Estimates, from a fitted model

# ML-estimated band gap [eV]; ML-estimated Debye characteristic temperature [K]; ML-estimated shear modulus [gigapascals]; ML-estimated melting point T_m [K]; ML-estimated energy of formation [eV/atom]
Li0.495Rb0.165CoO2: 1.01 403 41.2 1356 -1.54
Tl0.9In0.4Sn0.6Se2: 1.22 144 13.1 858 -0.48
InSe0.9S0.1: 1.33 177 15.7 1089 -0.60
Cmcm SbSe0.11I3Sn2S1.89: 1.57 147 10.3 678 -0.40
K3Ta2As0.99Sb0.01S11: 2.20 203 11.2 957 -0.93
I-42m CaCu2GeO4: 2.23 327 28.0 1346 -1.78
Cc Cs2In2SiS6: 3.36 183 11.5 1115 -1.12
MnBi0.27Sb1.73Te4: 0.17 165 17.4 894 -0.25
Fe2S0.01Se2.99: 0.72 215 18.3 1042 -0.35
Ga0.71Cu0.735Sn0.0057Ge0.2793S2: 2.15 324 30.9 1264 -0.67
F-43m GaSb0.58P0.42: 1.23 325 41.8 1096 -0.34
Se0.94S0.06: 1.91 151 9.3 465 0.03
CuGa0.1In0.9Te2: 1.02 197 20.1 1048 -0.33
Li0.03Na0.97AsSe2: 1.75 189 11.1 693 -0.61
P21/c AsSeF: 2.40 179 10.9 522 -0.98
Si3H9As: 4.96 242 6.0 295 0.02
Rb2AgTbCl6: 4.66 173 10.0 901 -2.12
Ga0.57Sb1.43Te0.006: 0.49 235 27.4 766 -0.13
Cr6WO12: 2.31 609 109 2186 -2.30
Co0.04Mg0.96Ti2O5: 2.80 675 76 1943 -3.24
YZn6O12: 3.66 450 46.8 1436 -1.55
Fm-3m LiBr0.55Cl0.45: 7.79 306 18.1 804 -1.95
Ba3Si(SbSe4)2: 1.40 179 15.7 1190 -1.22
Rb4Ag9(SbO3)4: 2.43 176 13.1 896 -1.00